Estimates, from a fitted model

# ML-estimated band gap energy [eV]; ML-estimated enthalpy of formation [eV/atom]; ML-estimated volume modulus [GPa]
ZnGeTe4Au2 is 0.44, -0.18, 52
Zn4Ag10Ge4S17 is 2.4, -0.46, 61
K3Y0.98Ce0.02P2O8 is 7.6, -2.95, 54
CrSe6Rh2 is 0.49, -0.54, 106
Na4Y3Mn3As3O5 is 1.3, -1.99, 64
CdGa2Si0.08Ge0.92Se6 is 2.3, -0.64, 40.1
Ag2HgI3.95Ga0.05 is 2.3, -0.35, 13.6
Cs2AgBiBr5.85I0.15 is 2.2, -1.25, 23.4